Machine-learning estimates, not calculations

formula  method  work of separation [J/m²]
Sc2C (0001)/Co2FeAl (110) interface  surrogate r2SCAN+rVV10  3.68